Estimates from a network trained on simulations for possibly hypothetical materials (not calculations):

Task: estimate the ML-r2SCAN+rVV10 result for Ruddlesden-Popper Sr2IrO4.
Answer: modulus of rigidity (G) 58 GPa

Q: What does ML-r²SCAN give for K4Nb4SbO6(B2O5)3(BO3) [P1]?
A: The modulus of rigidity (G) is 26.2 GPa.

Q: What does ML-r²SCAN give for Ba3Sc2NpO9 [P-3m1]?
A: The modulus of rigidity (G) is 76 GPa.

Q: What does ML-r2SCAN+rVV10 give for Zr12GeW2O32 [C2]?
A: The modulus of rigidity (G) is 69 GPa.

Q: What does ML-r²SCAN give for Ni4Zn3Ga [C2/m]?
A: The modulus of rigidity (G) is 61 GPa.

Task: estimate the ML-r²SCAN result for K6AgS8O [I-4m2].
Answer: modulus of rigidity (G) 9.5 GPa

Task: estimate the ML-r²SCAN result for W2MoFe6 [P63mc].
Answer: modulus of rigidity (G) 112 GPa

Task: estimate the ML-r²SCAN result for Rb2Zr9Fe12Sn5F2 [P4/nmm].
Answer: modulus of rigidity (G) 32.0 GPa

Task: estimate the ML-r2SCAN+rVV10 result for C13H14Cl2N4SGe [P2/c].
Answer: modulus of rigidity (G) 5.1 GPa

Task: estimate the ML-r²SCAN result for Sr2ScGe4 [Cc].
Answer: modulus of rigidity (G) 32.3 GPa

Task: estimate the ML-r²SCAN result for Cs3Li3AlTeSe [P-1].
Answer: modulus of rigidity (G) 6.0 GPa

Q: What does ML-r²SCAN give for Ti8NbSn2N7 [C2/m]?
A: The modulus of rigidity (G) is 105 GPa.

Task: estimate the ML-r²SCAN result for Ir4FeGe [P-6m2].
Answer: modulus of rigidity (G) 105 GPa

Q: What does ML-r²SCAN give for FrIn4 [I4/mmm]?
A: The modulus of rigidity (G) is 13.9 GPa.

Task: estimate the ML-r²SCAN result for Al2Bi3P6Pd10Pt24 [C2].
Answer: modulus of rigidity (G) 47.7 GPa

Task: estimate the ML-r²SCAN result for Nd6P4Te [Cmcm].
Answer: modulus of rigidity (G) 38.3 GPa

Task: estimate the ML-r²SCAN result for Cu2SnSe2S [Imm2].
Answer: modulus of rigidity (G) 25.9 GPa

Q: What does ML-HSE06 give for Li4Ho4BeCd3P8 [P-1]?
A: The modulus of rigidity (G) is 48.1 GPa.

Task: estimate the ML-r2SCAN+rVV10 result for YAsS3 [P-1].
Answer: modulus of rigidity (G) 15.4 GPa

Q: What does ML-r²SCAN give for Mg9V3Hg2W6 [Pmma]?
A: The modulus of rigidity (G) is 46.0 GPa.

Q: What does ML-r2SCAN+rVV10 give for Er3BiMgS3 [Pm-3m]?
A: The modulus of rigidity (G) is 45.1 GPa.

Q: What does ML-r2SCAN+rVV10 give for HgMnAt4 [R-3m]?
A: The modulus of rigidity (G) is 7.1 GPa.

Task: estimate the ML-r²SCAN result for Lu2Re3Si5 [P4/mnc].
Answer: modulus of rigidity (G) 98 GPa

Task: estimate the ML-r²SCAN result for Cs2Ca8Si3As2 [R-3m].
Answer: modulus of rigidity (G) 15.7 GPa

Q: What does ML-r²SCAN give for BaMg4Se5S [P1]?
A: The modulus of rigidity (G) is 16.1 GPa.

Task: estimate the ML-r²SCAN result for BaGeMo3Rh15AuO2 [C2/m].
Answer: modulus of rigidity (G) 73 GPa

Q: What does ML-r²SCAN give for MgV2Pd3 [Pca21]?
A: The modulus of rigidity (G) is 55 GPa.

Q: What does ML-r2SCAN+U give for CsClO4 [P-1]?
A: The modulus of rigidity (G) is 6.2 GPa.

Task: estimate the ML-r²SCAN result for ordered Ba1.5Sr0.5GeS4 [P21].
Answer: modulus of rigidity (G) 17.4 GPa

Task: estimate the ML-r2SCAN+rVV10 result for BeThN2 [P21].
Answer: modulus of rigidity (G) 70 GPa

Q: What does ML-r²SCAN give for Ni5SnB18 [P3m1]?
A: The modulus of rigidity (G) is 122 GPa.

Task: estimate the ML-r²SCAN result for (NO2)Zr2(PO4)F6 [I41md].
Answer: modulus of rigidity (G) 13.2 GPa